Crystal, Space group, Theory, Result
TlSc(SO4)2, "P-3m1, no. 164", ML-r2SCAN, electronic permittivity 2.78
Tl3Ac2BiS6, "C2/m, no. 12", ML-HSE06, electronic permittivity 7.28
AgAsP2Au2O9, "P2_12_12_1, no. 19", "ML-HSE06, on the structure from r2SCAN", electronic permittivity in HSE06 3.33
Mg14SnTe16, Imm2, ML-r2SCAN, electronic permittivity 5.56
SrBiPO5, "P3_121, no. 152", ML-r2SCAN, electronic permittivity 3.46
Li2HfMoN4, Pc, ML-r2SCAN, electronic permittivity 6.80
SrSn3Se4, "Immm, no. 71", ML-HSE06, electronic permittivity 17.8
Cu4SiO6, I-42d, ML-r2SCAN, electronic permittivity by r2SCAN 4.97